Er3Fe2Ni8P4Ru [P63/mmc] was studied in ML-r2SCAN meta-GGA, where its bulk resistivity at room temperature equals 84 μΩ-cm.